Estimates for ideal, clean interfaces

a film of CaO(100) on RbHoO₂(101̄1) was studied in estimated r2SCAN+rVV10, where its work per unit area to separate the interface into two free surfaces equals 0.42 J/m2.